Estimates, from a fitted model

For each compound: ML-estimated dielectric constant; ML-estimated enthalpy of formation ΔH_f [eV per atom]; ML-estimated Debye temperature [kelvin]
Au1 Dy3 O6, 15 -3.0 364
Be2 Eu1 P2, 14 -0.9 441
CsNdNb₁.₇Ta₀.₃O₇, 54 -3.1 353
Ca1 O7 V2 Zn1, 11 -2.5 404
La₁.₂Ca₀.₂₁₆Sr₂.₄₈₄IrO₇.₃₅ (R-3m), 20 -2.6 360
Bi2 O10 Os2 Se1, 26 -1.2 269
InHBr4, 6.0 -0.79 122
Ca₀.₉₆Sr₀.₀₄MnO₃, 40 -2.6 630